Estimates for ideal, clean interfaces

Crystal	Theory	Remark	Result
Ti2O(10-10)/SiO2(001) (P4_12_12) interface	estimated r2SCAN+rVV10	this method failed a lab check: work of separation	work per unit area to separate the interface into two free surfaces 3.49 J/m²
Ta6S(10-1)/Na(111) interface	estimated r2SCAN+rVV10	-	work per unit area to separate the interface into two free surfaces 1.15 J/m²
hexagonal GaN(10-10)/Bi2SiO5(110) interface	estimated r2SCAN+rVV10	-	work per unit area to separate the interface into two free surfaces 1.65 J/m²
TaNi2(001)/PrPt2(110) interface	estimated r2SCAN+rVV10	-	work per unit area to separate the interface into two free surfaces 3.51 J/m²
HfMo2(110)/Si3Ge(112) [diamond structure (110)] interface	estimated r2SCAN+rVV10	this method failed a lab check: work of separation	work per unit area to separate the interface into two free surfaces 4.42 J/m²
Fm-3m Co2MnGe(100) on Pm-3m TmMg(110)	estimated r2SCAN+rVV10	-	work per unit area to separate the interface into two free surfaces 3.81 J/m²
Ti3Al(0001)/Sr3V2O8(0001) interface	estimated r2SCAN+rVV10	this method failed a lab check: work of separation	work per unit area to separate the interface into two free surfaces 1.43 J/m²
P21/m Ir4Si5(001) on Pnma TlF3(010)	estimated r2SCAN+rVV10	this method failed a lab check: work of separation	work per unit area to separate the interface into two free surfaces 3.52 J/m²
Zr-ended SrZrO3(010) (orthorhombic perovskite type) covered by CuAu(101)	estimated r2SCAN+rVV10	this method failed a lab check: a work of adhesion's change between two substrates	reversible work per unit area to separate the interface into two free surfaces 1.08 J/m²
Al-ended Ti3AlC2(0001) (312 MAX type) covered by Sb(0001)	estimated r2SCAN+rVV10	this method has passed no lab check, and failed one on pairs that react	reversible work per unit area to separate the interface into two free surfaces 0.87 J/m²
Pd(110)/NbAs(103) interface	estimated r2SCAN+rVV10	-	work per unit area to separate the interface into two free surfaces 3.16 J/m²
YMg(110)/InGaSb2(100) [zincblende (110)] interface	estimated r2SCAN+rVV10	this method failed a lab check: work of separation	work per unit area to separate the interface into two free surfaces 1.69 J/m²
Fm-3m Au(110) on Fdd2 Ba3P4(010)	estimated r2SCAN+rVV10	this method failed a lab check: work of separation	work per unit area to separate the interface into two free surfaces 1.5 J/m²
YZn(100)/SiO2(001) (P4_12_12) interface	estimated r2SCAN+rVV10	this method failed a lab check: work of separation	work per unit area to separate the interface into two free surfaces 3.33 J/m²
MgB2(0001)/Co2FeAl(110) interface	estimated r2SCAN+rVV10	-	work per unit area to separate the interface into two free surfaces 4.82 J/m²
Im-3m W(110) on Pm-3m CoAl(100)	estimated r2SCAN+rVV10	-	work per unit area to separate the interface into two free surfaces 5.96 J/m²
CaMoO4(001)/InTaO4(110) interface	estimated r2SCAN+rVV10	-	work per unit area to separate the interface into two free surfaces 0.87 J/m²
Si2CN4(100)/ZnWO4(010) interface	estimated r2SCAN+rVV10	-	work per unit area to separate the interface into two free surfaces 1.49 J/m²
Fm-3m Au(100) on Fm-3m PtIn2(110)	estimated r2SCAN+rVV10	-	work per unit area to separate the interface into two free surfaces 2.29 J/m²
MoN(10−10) (δ-MoN type) covered by Al(001)	estimated r2SCAN+rVV10	this method has passed no lab check, and failed one on pairs that react	reversible work per unit area to separate the interface into two free surfaces 2.36 J/m²
CuBr(110)/MgGeP2(101) interface	estimated r2SCAN+rVV10	-	work per unit area to separate the interface into two free surfaces 0.82 J/m²
I4/mcm Co2B(211) on Fd-3m LaPt2(111)	estimated r2SCAN+rVV10	-	work per unit area to separate the interface into two free surfaces 3.16 J/m²
Pd4S(100)/Ba3GeO(010) interface	estimated r2SCAN+rVV10	this method failed a lab check: work of separation	work per unit area to separate the interface into two free surfaces 1.76 J/m²
I4/mmm WSi2(001) on P42/mnm SnO2(110)	estimated r2SCAN+rVV10	this method failed a lab check: work of separation	work per unit area to separate the interface into two free surfaces 2.93 J/m²
VNi3(101)/TiB2(10-11) interface	estimated r2SCAN+rVV10	-	work per unit area to separate the interface into two free surfaces 4.66 J/m²
Fe(110)/Ca(100) interface	estimated r2SCAN+rVV10	-	work per unit area to separate the interface into two free surfaces 2.37 J/m²
P4/mmm TiAl(001) on I4/mmm Ca4As2O(001)	estimated r2SCAN+rVV10	this method failed a lab check: work of separation	work per unit area to separate the interface into two free surfaces 1.41 J/m²
CoGa(110)/LaGa2(10-11) interface	estimated r2SCAN+rVV10	-	work per unit area to separate the interface into two free surfaces 2.33 J/m²
Fm-3m CsF(100) on Cmcm Sr3Sn2O7(100)	estimated r2SCAN+rVV10	-	work per unit area to separate the interface into two free surfaces 0.88 J/m²
Au(111)/Sr3GeO(100) interface	estimated r2SCAN+rVV10	this method failed a lab check: work of separation	work per unit area to separate the interface into two free surfaces 1.57 J/m²
MgTe2(100)/Mg2Sn(110) interface	estimated r2SCAN+rVV10	-	work per unit area to separate the interface into two free surfaces 0.69 J/m²
BiO2(100)/ZrS3(001) interface	estimated r2SCAN+rVV10	-	work per unit area to separate the interface into two free surfaces 0.21 J/m²